Read every value below as a machine-learned estimate of what the stated method would give, not as a calculation or measurement. Some random noise has been added.

Modelling the vacancy-dopant cluster P2B2V in germanium with ML-estimated HSE06, one finds that the overall cluster binding energy (all species neutral, positive when more stable than the fully separated parts) is about 3.2 eV.
The ML-estimated HSE06 cluster binding energy (isolated neutral vacancy and dopants minus the neutral cluster) for a vacancy decorated with one Be and three Te on adjacent substitutional sites in Ge is 8.0 eV.
Q: What is the ML-estimated HSE06 binding energy (energy released when two neutral defects form a neutral pair) for the F_i defect immediately neighbouring the S_i defect in Ge? A: about 1.1 eV.
Turning to Hf substituting for Ge next to an interstitial Fe atom in SiGe (F-43m), the ML-estimated HSE06 binding energy (cost of moving the two defects far apart, all species neutral) amounts to 1.9 eV.
With exchange and correlation described by ML-estimated HSE06, the sequential binding energy (energy with which the preformed neutral cluster holds one further neutral interstitial) for Ag at an interstitial site bound to the InV cluster in germanium is 2.50 eV.
